Neural-network predictions for materials that may not exist (not simulated directly)

compound & symmetry & method & static dielectric constant κ \\
\hline
La3AgSnO7 & P63 & ML-DFT-r2SCAN & 18.1 \\
ZrC2O6 & P-1 & ML-PBE0 & 8.6 \\
K2NaInSb2 & Cmce & ML-DFT-r2SCAN & 12.4 \\
CsLaPdSe4 & P2_1 & ML-r2SCAN and r2SCAN+rVV10 & 13.6 \\
NdInGaO7 & P21/c & ML-r2SCAN+rVV10, with HSE06's ε∞ & 11.1 \\
MoO(As2O7) & C2/m & ML-r2SCAN and r2SCAN+rVV10 & 13.1 \\
Ca6N2Se3 & R-3c & ML-DFT-r2SCAN & 14.7 \\
Zr3PoO8 & C222 & ML-r2SCANh & 29.9 \\
Ca2As3O6I & P2_1/m & ML-DFT-r2SCAN & 10.4 \\
CsNaO & P4/nmm & ML-DFT-r2SCAN & 13.9 \\
RbAl2(PO4)2F·4H2O & Pba2 & ML-r2SCAN and r2SCAN+rVV10 & 5.86 \\
Na2Li7P8H22N7O24 & P2_1 & ML-DFT-HSE06 & 5.45 \\
Mg8Mn2FeCu2Rh3O17 & P6_3/mmc & ML-r2SCAN+U and HSE06 & 11.6 \\
ZnZr2O6 & Pnnm & ML-r2SCAN, with HSE06's ε∞ & 23.9 \\
LaHf3Sc2Sb3O18 & P312 & ML-DFT-r2SCAN & 17.4 \\
Ba2ZnMoO6 & I4/m & ML-DFT-r2SCAN & 34.9 \\
Hg2Mn(AsO4)2·2H2O & P-1 & ML-r2SCAN+U and HSE06 & 8.9 \\
Ba2NdSbO6 & R-3 & ML-DFT-HSE06 & 22.6 \\
Na2ZrGe2Sb2Se12 & P-3m1 & ML-r2SCAN and r2SCAN+rVV10 & 18.3 \\
BaHf2O5 & C2/m & ML-DFT-r2SCAN & 27.6 \\
Ra9Lu6Ta8Zn3O41 & P422 & ML-r2SCANh & 32.4 \\
SrBi3Fe3TiO12 & R3 & ML-r2SCAN+U and HSE06 & 47.6 \\
SrZrTeO6 & P-31c & ML-DFT-r2SCAN & 11.2 \\
MgAl2(VO4)2F2 & P-1 & ML-DFT-r2SCAN & 8.3 \\
HfSnTe4 & Cmc2_1 & ML-DFT-r2SCAN & 17.2 \\
C18H20CuN4O6 & P-1 & ML-r2SCAN and r2SCAN+rVV10 & 4.14 \\
NaCaAsO4 & P31c & ML-DFT-r2SCAN & 7.7 \\
Zr2ON2 & Fddd & ML-DFT-r2SCAN & 27.0 \\
Mg4Zn12S7O21 & P-1 & ML-PBEsol+U & 8.8 \\
Sc6Fe3Tc3Os2O22 & P4/mmm & ML-r2SCAN+U, with HSE06's ε∞ & 23.1 \\
Bi2CuCoO6 & Cm & ML-r2SCAN+U & 30.1 \\
BaSr2Li2Se4 & Cmce & ML-r2SCAN and r2SCAN+rVV10 & 11.3 \\